Machine-learning estimates (not calculations)

ML-BEEF-vdW, on RPBE's structures predicts that a (21-31)-oriented surface of Pd12La2P7 in P-6, No. 174 has a ΔE_ads of H* (DFT, BEEF-vdW) of -0.29 eV. ML-DFT-r2SCAN predicts that AlBe2K3N2O5 in Pmn21, No. 31 has a predicted bandgap energy of 2.53 eV. ML-DFT-r2SCAN predicts that AlMg2Sr2LiN4 in P21/m, No. 11 has a total (electronic + ionic) dielectric constant of 16.7. ML-r²SCAN with HSE06 band edges predicts that a ZrAl3/6H-SiC(000-1) Schottky junction (remark: this method failed a lab check) has an electron injection barrier of 2.13 eV. ML-DFT-r2SCAN predicts that a neutral Va_Bi center in BiLaO4 in P21/c, No. 14 (Bi-rich) has a formation energy E_f of 7.41 eV. ML-DFT-r2SCAN gives a (0001)-oriented surface of GaLiCs2F6 in P-3m1, No. 164 a surface energy γ of 0.20 J/m^2. ML-DFT-r2SCAN predicts that Ra3Ba3SiO8 in Cmcm, No. 63 (remark: without LO-TO splitting) has a highest phonon wavenumber at q = 0 (without LO–TO splitting) of 772 cm⁻¹. an ML model of a dielectric-dependent hybrid with spin–orbit coupling predicts that the BaTixGe1−xO3 (x = 0.5)–LaScO3 heterointerface grown on BaTi0.5Ge0.5O3(001) (remark: this method failed a lab check) has a ΔE_v (BaTi0.5Ge0.5O3 relative to LaScO3) of 0.03 eV. ML-DFT-r2SCAN predicts that a-SiO2/(B,Ba)O_x/a-HfO2 (B:Ba = 75:25 in the interlayer) (remark: a learned potential made the glass; this method failed a lab check; the HfO2 is largely crystalline) has a ΔV_T of -0.684 V. ML-DFT-r2SCAN predicts that Ni2ZnSc3As2 in Fm-3m, No. 225 has a plasma frequency of 2.75 eV. ML-r²SCAN+U predicts that weberite-type GaNiNa2F7 (remark: without LO-TO splitting) has a highest phonon wavenumber at q = 0 (without LO–TO splitting) of 605 cm⁻¹. ML-r²SCAN with HSE06's shift predicts that a-Ge25Sn8Ag67 (remark: a learned potential made the glass; this method failed a lab check) has a predicted Tauc-plot optical bandgap of 1.44 eV.